# Surrogate-model predictions for possibly hypothetical materials

Compound	Symmetry	Case	Method	Remark	Result
interface between Ga₀.₆Zn₀.₄O₁.₃ and GaN	-	-	ML-r2SCAN with hybrid band edges	a learned potential made the glass; this method failed a lab check	ΔEc (insulator minus the semiconductor) 0.1 eV
SrCa₁₀Mg₂	Fmmm, no. 69	-	ML-r2SCAN	-	formation energy per atom 0.0 eV atom⁻¹
Pm-3m HoMg(100) on P4/mmm TiAl(001)	-	-	ML-r2SCAN+rVV10	this method failed a lab check	interfacial work of separation 2.9 J m-2
LaSr₂Al₂	P4/mbm, no. 127	-	ML-r2SCAN	-	plasma frequency 2.3 eV
Cs₄Ca₃Mn₁₀SbCl₃₆	I-4m2, no. 119	-	ML-HSE06	-	estimated band gap Eg 2.2 eV
GaAs0.5625P0.4375/In0.4375Al0.5625As0.5P0.5 on InP(001)	-	-	ML-HSE06+SOC	this method failed a lab check	valence band offset of the first layer with respect to the second layer 0.5 eV
CuRhGeS4	Imma	-	ML-r2SCAN	-	bulk elastic modulus 105 GPa
Ga₆₆Te₂₀S₁₄ glass (at.%)	-	-	ML-r2SCAN+rVV10	a learned potential made the glass	E 57 GPa
NaPtBa₂Al₄	P4/mmm, no. 123	-	ML-r2SCAN	-	bulk resistivity at room temperature 41 μΩ·cm
CdAlSbS	R3m, no. 160	sulfur-site selenium (Se_S), in the growth limit that most favours this defect	ML-r2SCAN+rVV10 with HSE06 band edges	further charges may be stable	defect formation enthalpy with the Fermi energy at midgap 0.0 eV
Mg₇Sb₁₇Te₅₉S₁₇ glass (at.%)	-	-	ML-r2SCAN+D3	a learned potential made the glass	formation energy per atom -0.1 eV atom⁻¹
Cmce Bi2TeO6(010) on F-43m GaAs(100), fit 2	-	-	ML-r2SCAN+rVV10	this method failed a lab check	interfacial work of separation 1.8 J m-2
europium orthoarsenate	R-3m, no. 166	absolute temperature 300 K	ML-r2SCAN	-	isotopically pure κph 7 W/m-K
Ba₂ZnP₂	Ibam, no. 72	temperature: 300	ML-r2SCAN+rVV10	-	average LTC at room temperature excluding isotope scattering, from r2SCAN Boltzmann transport calculations 2.1 W/m-K
Tl₃YSb₂S₆	C2/m, no. 12	antimony self-interstitial (Sbᵢ)	ML-HSE06	further charges may be stable	E(+/0) - E_VBM 1.0 eV
CsCaI2Br	P4/mmm	-	ML-HSE06	-	optical permittivity ε_opt 3.2
(TiO₂)₀.₇₀₅(La₂O₃)₀.₁₅₆(GeO₂)₀.₁₃₉ glass	-	-	ML-r2SCAN with HSE06's shift	a learned potential made the glass; this method failed a lab check	estimated Tauc-plot optical bandgap 4.3 eV
orthorhombic AlInN₂(010) [wurtzite (10-10)]/tetragonal CuInS₂(110) junction	-	-	ML-r2SCAN+rVV10 with HSE06 band edges	-	valence band offset of the film with respect to the substrate -0.9 eV
Zr2Ga on InAlAs2(001)	-	-	ML-r2SCAN	-	interface energy E_int -0.2 J m-2
Tl2(SH)Cl	P21/m	-	ML-r2SCAN+rVV10	-	mh 0.6 m_e
Ni3P4Sn3	Cmc21	-	ML-HSEsol	without LO-TO splitting	highest phonon wavenumber at q = 0 (without LO–TO splitting) 378 cm⁻¹
tetragonal Tb₂O₂Te(101)/orthorhombic PbBr₂(100) junction, fit 3	-	-	ML-r2SCAN+rVV10 with HSE06 band edges	4f levels left out	valence band offset of the film with respect to the substrate 2.9 eV
Cu₃MgMn₂O₈	R-3m, no. 166	absolute temperature 300 K	ML-r2SCAN+U	-	isotopically pure κph 12 W/m-K
Ba₂IrS₄	I4₁/acd, no. 142	-	ML-r2SCAN	-	αV/3 at room temperature 15 10⁻⁶/K